Estimates, from a fitted model

Columns: ML-estimated band gap energy [electron volts]; ML-estimated thermal conductivity [W/(m K)]
Ca2O6SbY: 4.2, 3.43
PdEu2CaO5: 2.0, 3.92
CoNa9Ge2P2O15: 3.4, 1.80
Tm2S0.3O2.7: 4.7, 5.0
Gd2Eu9As3Cl15: 1.9, 1.20
BiNaCs2Br6: 2.6, 0.309
Mn0.5Mg1.5SiO4 [Pnma]: 5.8, 3.36
HfSeS: 1.5, 6.0
Dy2SrTe4: 1.5, 1.14
Ga1.7Al0.3CuS3.5: 2.4, 2.47
MnEu2Si2S6O: 2.5, 1.40
LiGaGe2O6: 5.3, 5.7
Ag1.94K0.06TeS3 [Cc, no. 9]: 1.8, 0.457
Bi2Rb3Cl9: 3.0, 0.375
GaCa3N3: 1.8, 4.28
K3NaMo2S8: 2.2, 1.28